formula & space group & theory & absorption cross section per unit volume of a small sphere in water from 700 to 1350 nm [μm²/μm³] \\
\hline
intermetallic La3Os4Ga7 & #12 & ML-DFT (r2SCAN) & 4.50 \\